These calculated values have been blurred a little, so none is exact

- silicon, Ni interstitial beside N at a Si site: approximate HSE06 (remark: the host may rearrange around N_Si–Ni_i(0)) energy of the +1/0 transition above the valence band top 0.03 eV
- 4H-SiC (P63mc), B on C's site next to vanadium (V, which isn't a vacancy) on Si's site: approximate HSE06 binding energy (positive if they attract) (between neutral defects) 1.57 eV
- wurtzite GaN, Fe at a Ga site beside C in place of one N atom: approximate HSE06 (remark: C_N–Fe_Ga(+3) has rearranged away from the named sites) transition level above valence band (+3/0) 0.34 eV
- hafnon, HfSiO4, nearest-neighbour configuration of an empty O lattice site and Si occupying one Hf site: approximate HSE06 reaction energy gain for Si_Hf(-2) + v_O(0) → Si_Hf–v_O(-2) 1.13 eV
- β-Ga2O3 (C2/m), single H interstitial as a nearest neighbour of Cl on the O sublattice: approximate HSE06 location of ε(+2/0) above the valence band edge 4.79 eV
- germanium, substitutional Al on the Ge site directly beside P substituting for Ge: approximate HSE06 pair binding energy for a Fermi level at the valence band's top 0.82 eV
- ferroelectric orthorhombic HfO2, N on O's site next to Ta on Hf's site: approximate HSE06 (remark: some electrons of N_O–Ta_Hf(-3) may be the host's own; some electrons of N_O–Ta_Hf(-4) may be the host's own) transition level above valence band (-3/-4) 5.43 eV
- beta-Si3N4, nearest-neighbour configuration of Ge at a site normally held by Si and the H_i defect: approximate HSE06 (remark: some electrons of Ge_Si–H_i(-3) may be the host's own) binding energy with the Fermi level at the conduction band's bottom -1.11 eV
- LiTaO3 (R3c), interstitial Sn atom with charge +4, rhombohedral: approximate r2SCAN (remark: In r2SCAN the search met a form with two or more host atoms on other elements' sites, 2.0 eV under the path's top) migration barrier (in all three dimensions) 4.03 eV
- monoclinic ZrO2, nearest-neighbor pair of Ga substituting for Zr and substitutional Al on the Zr sublattice: approximate HSE06 (remark: the host may rearrange around Al_Zr–Ga_Zr(+2); the host may rearrange around Al_Zr(+1); the host may rearrange around Ga_Zr(+2)) pair binding energy for a Fermi level at the host's own trapped hole's level 1.46 eV
- ZrSiO4 (I41/amd), first-neighbour pair formed by the Al-on-Si substitution and N on the O sublattice: approximate HSE06 (remark: the host may rearrange around Al_Si–N_O(+2)) fixed-charge binding energy (q = +2) 3.15 eV
- cubic Sc2O3 (Ia-3), 1NN complex of a vacant O site with an empty O lattice site: approximate HSE06 position of the 0/-1 level above the VBM 4.92 eV
- wurtzite BeO (P63mc), vacancy of Be next to interstitial H: approximate HSE06 stabilization energy of the pair in v_Be(-1) + H_i(+1) → v_Be–H_i(0) 3.14 eV
- bixbyite In2O3, B substituting In and migrating via a In vacancy with charge -3: approximate HSE06 migration barrier (in all three dimensions) 1.64 eV
- TiO2, interstitial Ga atoms with charge +3, rutile: approximate HSE06 long-range migration barrier (along [0 0 1]) 0.25 eV
- α-Al2O3, interstitial Ni atom in charge state 0: approximate r2SCAN migration barrier (in all three dimensions) 1.39 eV
- alpha-quartz SiO2 (P3221), single Hf atom replacing Si in the first coordination shell of the O vacancy: approximate HSE06 (remark: Hf_Si–v_O(+2) may not be converged) +2/0 charge-state transition energy above the VBM 3.24 eV
- WS2, Se(S) diffusing via V(S) in charge state 0, bulk 2H: approximate HSE06 (remark: At the highest saddle the closed shell isn't the lowest electronic state; If the spin changes on the way, to 2 unpaired electrons, the barrier in r2SCAN could be as low as 3.18 eV; If the spin changes on the way, to 2 unpaired electrons, the barrier in HSE06 could be as low as 3.23 eV) migration energy (within the (0 0 1) plane) 3.24 eV
- MgO (Fm-3m), one Sc atom in place of a host Mg atom adjacent to substitutional N on the O site: approximate HSE06 binding energy evaluated at the conduction band's bottom 0.64 eV
- Hf0.5Zr0.5O2 in hafnia's polar orthorhombic form, with Hf and Zr in alternate (001) planes, Ta_Hf substitutional defect in the first coordination shell of the Si-on-Hf substitution: approximate HSE06 binding energy associated with Si_Hf(-1) + Ta_Hf(0) → Si_Hf–Ta_Hf(-1) 0.42 eV
- ZB GaAs, As_Ga-Si_Ga complex: approximate HSE06 complex binding energy with E_F at the valence band's top -1.04 eV
- zinc-blende GaSb, Ga on Sb's site next to a vacancy of Sb: approximate HSE06 (remark: Ga_Sb–v_Sb(0) may not be converged; Ga_Sb–v_Sb can rearrange into a lower defect) transition level above valence band (0/-1) 0.36 eV
- antiferrodistortive SrTiO3, F at an O site next to a V_Sr vacancy: approximate HSE06 (remark: sensitive to the host's soft mode; the perfect host can distort, which the reference lacks; the host may rearrange around v_Sr(0)) neutral binding energy 2.3 eV
- tetragonal GeO2, N_O substitutional defect and substitutional N on the O site side by side: approximate HSE06 binding energy with pair and constituents neutral -0.09 eV